Machine-learning estimates, not calculations

Formula, Symmetry, System, Method, Remark, Result
Si2N2O, Cmc21, Nb on Si's site next to Ti on Si's site, ML-HSE, -, pair binding energy for Nb_Si⁻ + Ti_Si⁻ ⇌ (Nb_Si–Ti_Si)²⁻ (energy cost of separating the pair) -0.23 eV
3C-silicon carbide, -, complex of Cl substituting for C and P substituting for Si, ML-estimated HSE, -, pair binding energy for neutral defects (energy cost of separating the pair) 0.87 eV
bixbyite In2O3, Ia-3, B on In's site next to Mg on In's site, ML-predicted HSE, shallow levels aren't counted, transition level ε(−/0) measured from the VBM 1.21 eV
zinc-blende boron nitride, -, complex of Mg substituting for B and Y substituting for B, estimated HSE, shallow levels aren't counted, transition level ε(−/0) measured from the VBM 1.63 eV